Calculated results with some random noise added

We ran approximate HSE06 on v_O-Si_Hf in ferroelectric orthorhombic hafnium oxide and found that its transition level (3-/4-) below E_c is 1.37 eV.